# Surrogate-model predictions for real and hypothetical materials (not simulated directly)

Formula & Space group & System & Functional & Migration energy ΔEm [eV] \\
\hline
TaMnCr2O7 & P21/m & O migration by the interstitial mechanism, charge: 1, path: the easiest & ML-HSE06 on a learned potential's paths & 0.86 \\
tetragonal CrO5Sr2Y & P-42_1m & interstitial Sr diffusion, ion charge: 2, path: the easiest & ML-HSE06 on a learned potential's paths & 0.64 \\